Surrogate-model predictions

{"compound": "ScPtSb (110)/GdGaO3 (001)", "method": "estimated r2SCAN+rVV10", "ideal work of separation [J m⁻²]": 1.57}
{"compound": "Sr3Sn2O7 (100)/SrMg2Sb2 (0001)", "method": "estimated r2SCAN+rVV10", "ideal work of separation [J m⁻²]": 1.23}
{"compound": "Pt (100)/ZrSiSe (001)", "method": "estimated r2SCAN+rVV10", "ideal work of separation [J m⁻²]": 1.69}
{"compound": "Pm-3m PrCd(100) on P63/mmc Ti(10-10)", "method": "estimated r2SCAN+rVV10", "ideal work of separation [J m⁻²]": 2.67}
{"compound": "NbAu2 (10-11)/NbB2 (10-11)", "method": "estimated r2SCAN+rVV10", "ideal work of separation [J m⁻²]": 3.15}
{"compound": "Fe2B (101)/Nb3Si2 (100)", "method": "estimated r2SCAN+rVV10", "ideal work of separation [J m⁻²]": 4.03}
{"compound": "TaAs2 (20-1)/Li (110)", "method": "estimated r2SCAN+rVV10", "ideal work of separation [J m⁻²]": 2.17}
{"compound": "RhTe (10-10)/CuInS2 (103)", "method": "estimated r2SCAN+rVV10", "remark": "this method failed a lab check: work of separation", "ideal work of separation [J m⁻²]": 0.63}